Rough figures, taken from calculations and perturbed at random

We ran approximate r²SCAN on nitrogen interstitial migration in silicon (-1 charge state) and found that its migration barrier (in all three dimensions) is 0.1 eV.
When Si migration by the interstitial mechanism in ZnO [P63mc] (wurtzite, charge +4) is calculated with approximate HSE06, the migration barrier (within the (0 0 1) plane) is 2.82 eV.
We ran approximate r²SCAN on argon interstitial migration in LAO [R-3c] (rhombohedral, neutral) and found that its migration barrier (in all three dimensions) is 0.85 eV.
We ran approximate r²SCAN on beryllium interstitial migration in boron nitride [F-43m] (zinc-blende, +2 charge state) and found that its migration barrier (in all three dimensions) is 1.75 eV.
When arsenic interstitial migration in zinc sulphide [F-43m] (zinc-blende, -1 charge state) is calculated with approximate r²SCAN, the migration barrier (in all three dimensions) is 0.76 eV.
We ran approximate r²SCAN on Br migration by the interstitial mechanism in SiC [F-43m] (3C, charge +1) (remark: r2SCAN's barrier changed by -0.31 eV from the smaller supercell to the larger, so it may not be converged in the cell's size; In r2SCAN a form with the displaced host atom further from the guest, or the host further rearranged, lies up to 0.4 eV below the lowest compact form) and found that its migration barrier (in all three dimensions) is 1.5 eV.